Approximate values from a learned model for known or invented materials (not calculations)

- monolayer WSi2N4 on Co(0001): ML-r2SCAN+rVV10 unrelaxed work of separation 0.47 J/m²
- monolayer SnSe2/MoSi2 (110): ML-r2SCAN+rVV10 unrelaxed work of separation 2.28 J/m²
- monolayer MoSi2N4/IrO2 (110): ML-r2SCAN+rVV10 unrelaxed work of separation 0.51 J/m²
- monolayer GeS/In (001): ML-r2SCAN+rVV10 unrelaxed work of separation 0.46 J/m²
- monolayer GaSe on Fe(110): ML-r2SCAN+rVV10 unrelaxed work of separation 1.07 J/m²
- monolayer SnS on Fe(110): ML-r2SCAN+rVV10 unrelaxed work of separation 3.09 J/m²
- monolayer BiOBr/Ti3C2Cl2: ML-r2SCAN+rVV10 unrelaxed work of separation 0.22 J/m²
- monolayer PdSe2 on Ir(100): ML-r2SCAN+rVV10 unrelaxed work of separation 3.36 J/m²